| Compound | Theory | Remark | Hole barrier from the first layer into the second [eV] |
|---|---|---|---|
| germanium/Si₀.₉₃₇₅Sn₀.₀₆₂₅ interface on a (001) Si₀.₂₅Ge₀.₇₅ substrate | ML-HSE06 + SOC | this method failed a lab check | 0.6 |
| Zn₀.₃₁₂₅Cd₀.₆₈₇₅S/In₀.₆₈₇₅Al₀.₁₂₅Ga₀.₁₈₇₅As₀.₁₈₇₅P₀.₈₁₂₅ interface on a (001) GaAs substrate | ML-HSE06 + SOC | this method failed a lab check | -1.1 |
| Zn₀.₃₇₅Cd₀.₃₁₂₅Mg₀.₃₁₂₅Se/In₀.₅₆₂₅Al₀.₄₃₇₅P interface on a (001) InP substrate | ML-HSE06 + SOC | this method failed a lab check | -0.6 |
| In₀.₂₅Ga₀.₇₅As₀.₃₁₂₅Sb₀.₆₈₇₅/zinc selenide interface on a (001) ZnS₀.₀₆₂₅Te₀.₉₃₇₅ substrate | ML-HSE06 + SOC | this method failed a lab check | 1.2 |
| silicon/silicon interface on a (001) Si₀.₇₅Ge₀.₂₅ substrate | ML-HSE06 + SOC | this method failed a lab check | 0.0 |
| In₀.₅Ga₀.₅As/AlAs₀.₄₃₇₅P₀.₅₆₂₅ interface on a (001) ZnTe substrate | ML-HSE06 + SOC | this method failed a lab check | 0.5 |
| InAs0.0625P0.9375/In0.625Al0.375As on InP(001) | ML-HSE06 + SOC | this method failed a lab check | -0.2 |
| In₀.₁₈₇₅Ga₀.₈₁₂₅As₀.₅₆₂₅P₀.₄₃₇₅/In₀.₀₆₂₅Al₀.₄₃₇₅Ga₀.₅As₀.₃₇₅P₀.₆₂₅ interface on a (001) GaAs substrate | ML-HSE06 + SOC | this method failed a lab check | 0.3 |
| InSb/Al0.4375Ga0.5625As0.0625Sb0.9375 on InAs(001) | ML-HSE06 + SOC | this method failed a lab check | 0.5 |
| ZnS₀.₅₆₂₅Se₀.₄₃₇₅/zinc sulfide interface on a (001) Zn₀.₆₂₅Cd₀.₃₇₅Se substrate | ML-HSE06 + SOC | this method failed a lab check | 0.2 |
| Zn₀.₇₅Cd₀.₂₅Se₀.₆₈₇₅Te₀.₃₁₂₅/In₀.₀₆₂₅Al₀.₉₃₇₅As₀.₇₅Sb₀.₂₅ interface on a (001) AlAs₀.₁₈₇₅Sb₀.₈₁₂₅ substrate | ML-HSE06 + SOC | this method failed a lab check | -0.4 |
| AlAs0.6875Sb0.3125/In0.75Al0.1875Ga0.0625As on GaSb(001) | ML-HSE06 + SOC | this method failed a lab check | 0.0 |
| In₀.₇₅Al₀.₂₅P/In₀.₁₈₇₅Al₀.₈₁₂₅As₀.₅₆₂₅P₀.₄₃₇₅ interface on a (001) GaAs substrate | ML-HSE06 + SOC | this method failed a lab check | 0.1 |
| Al₀.₆₈₇₅Ga₀.₃₁₂₅As₀.₁₈₇₅P₀.₈₁₂₅/Al₀.₉₃₇₅Ga₀.₀₆₂₅P interface on a (001) In₀.₀₆₂₅Al₀.₉₃₇₅As substrate | ML-HSE06 + SOC | this method failed a lab check | 0.2 |
| In0.75Ga0.25As/In0.4375Al0.0625Ga0.5P on In0.375Ga0.625As(001) | ML-HSE06 + SOC | this method failed a lab check | 0.5 |
| In₀.₂₅Ga₀.₇₅As/GaP₀.₃₁₂₅Sb₀.₆₈₇₅ interface on a (001) In₀.₁₈₇₅Ga₀.₈₁₂₅As substrate | ML-HSE06 + SOC | this method failed a lab check | -0.6 |
| indium phosphide/Al₀.₆₂₅Ga₀.₃₇₅Sb interface on a (001) InP substrate | ML-HSE06 + SOC | this method failed a lab check | -1.1 |
| Al₀.₅₆₂₅Ga₀.₄₃₇₅As₀.₅P₀.₅/aluminum arsenide interface on a (001) GaAs substrate | ML-HSE06 + SOC | this method failed a lab check | 0.1 |
| In0.5Ga0.5As/InAs on ZnTe(110) | ML-HSE06 + SOC | this method failed a lab check | 0.1 |
| indium arsenide/In₀.₅Al₀.₃₁₂₅Ga₀.₁₈₇₅P interface on a (001) GaAs substrate | ML-HSE06 + SOC | this method failed a lab check | 1.0 |
| AlAs₀.₅₆₂₅P₀.₄₃₇₅/Zn₀.₅₆₂₅Cd₀.₄₃₇₅Se interface on a (110) GaAs substrate | ML-HSE06 + SOC | this method failed a lab check | 0.2 |
| In0.4375Ga0.5625As/In0.3125Al0.6875As on InP(001) | ML-HSE06 + SOC | this method failed a lab check | 0.3 |
| silicon/In₀.₃₇₅Al₀.₀₆₂₅Ga₀.₅₆₂₅P interface on a (110) Si₀.₆₂₅Ge₀.₃₇₅ substrate | ML-HSE06 + SOC | this method failed a lab check | 0.1 |
| gallium arsenide/Al₀.₂₅Ga₀.₇₅As₀.₃₇₅P₀.₆₂₅ interface on a (001) GaAs substrate | ML-HSE06 + SOC | this method failed a lab check | 0.3 |